Surrogate-model predictions

Crystal  Symmetry  Case  Method  Remark  (0/2-) defect level above the top of the valence band [eV]
4H-SiC  P63mc  Al on Si's site next to interstitial F  ML-predicted hybrid DFT (HSE06)  shallow levels aren't counted  1.59